ML estimates (not calculations):

Calculations on hexagonal B1 Pt3 Sr1 in P$\bar{6}$m2 with ML-r²SCAN yield a cohesive energy with SOC of 5.43 eV/atom. Calculations on tetragonal Ca1 Ga1 Ir1 O6 in P4/nmm with ML-r²SCAN yield a cohesive energy with SOC of 4.72 eV/atom.